Estimates for ideal, clean interfaces

Calculations on tetragonal Ag2BaGeS4(110) on an orthorhombic RbO(011) substrate with ML-predicted r²SCAN+rVV10 yield an ideal work of separation (W_sep) of 0.6 J m⁻².
With ML-predicted r²SCAN+rVV10, we obtain for body-centered cubic Nb(110) on a D03 Fe3Si(100) substrate an ideal work of separation (W_sep) of 4.8 J m⁻².
Calculations on cubic RuSe2(100) on a body-centered cubic Ag3PO4(100) substrate with ML-predicted r²SCAN+rVV10 yield an ideal work of separation (W_sep) of 1.3 J m⁻².
With ML-predicted r²SCAN+rVV10, we obtain for rhombohedral KLaO2(0001) on an orthorhombic Ba3P4(010) substrate an ideal work of separation (W_sep) of 0.5 J m⁻².
With ML-predicted r²SCAN+rVV10, we obtain for monoclinic Nb6C5(021) on a hexagonal Hf(0001) substrate an ideal work of separation (W_sep) of 4.7 J m⁻².
Calculations on monoclinic Nb2Se(100) on a half-Heusler NdPdBi(110) substrate with ML-predicted r²SCAN+rVV10 (remark: this method failed a lab check: work of separation) yield an ideal work of separation (W_sep) of 1.6 J m⁻².
Calculations on CuZn(110) on a LiF(001) (rock salt type) substrate with ML-predicted r²SCAN+rVV10 (remark: this method failed a lab check: a work of adhesion's change between two substrates) yield a separation work of 0.3 J m⁻².
With ML-predicted r²SCAN+rVV10, we obtain for face-centered cubic Rh(100) on a cubic AlSb(100) substrate (remark: this method failed a lab check: work of separation) an ideal work of separation (W_sep) of 3.7 J m⁻².
With ML-predicted r²SCAN+rVV10, we obtain for Ir(111) on a MoN-terminated MoN(11−20) (δ-MoN type) substrate (remark: this method has passed no lab check, and failed one on pairs that react) a separation work of 4.2 J m⁻².
Calculations on L12 TmIn3(111) on a hexagonal MoP(0001) substrate with ML-predicted r²SCAN+rVV10 yield an ideal work of separation (W_sep) of 3.6 J m⁻².
With ML-predicted r²SCAN+rVV10, we obtain for rhombohedral SrCN2(01-12) on a rhombohedral RbLuS2(0001) substrate an ideal work of separation (W_sep) of 0.2 J m⁻².
With ML-predicted r²SCAN+rVV10, we obtain for rhombohedral Bi2GeTe4(0001) on a cubic GaSb(111)A substrate an ideal work of separation (W_sep) of 0.4 J m⁻².